Within ML-r2SCAN, orthorhombic Ba1 Te3 Y1 (No. 19) is found to have a predicted band gap of 0.03 eV.
Within ML-r²SCAN+rVV10, Mg2Ge3O8 (P31c) is found to have a predicted band gap of 3.69 eV.